According to ML-r2SCAN, Rh5ScZn4 (#123) has an intraband plasma frequency of 5.6 eV. At the ML-vdW-DF-cx level, CeNI (Pmmn) shows an E_f of -1.5 eV per atom. At the ML-r2SCAN+rVV10 level, Al4Pd8Rh3 (#129) shows an intraband plasma frequency of 3.9 eV. At the ML-HSE06 level, an iron(II) pyrophosphate(110) slab (#12) (from the bulk band edges) shows a VBM depth below vacuum of 6.3 eV. According to ML-r2SCAN, Ga4NbRh5 (#123) has an intraband plasma frequency of 4.5 eV. According to ML-r2SCAN with HSE06's shift, glassy silicon boron zirconium yttrium oxide (Si0.58B0.17Zr0.15Y0.1O1.865) (remark: a learned potential made the glass; this method failed a lab check) has an estimated Eg (Tauc) of 6.0 eV. At the ML-HSE06 level, Fe3Ge6MnO22Te2 (#14) shows an estimated E_gap of 2.5 eV. According to ML-r2SCAN, AgCa on amorphous HfO2 (remark: a learned potential made the glass) has an unrelaxed W_sep of 2.4 J m-2.